β-Ga$_2$O$_3$(100) contacted by LaPt$_5$ by ML-r2SCAN with HSE06 band edges (remark: this method failed a lab check) → electron barrier 0.53 eV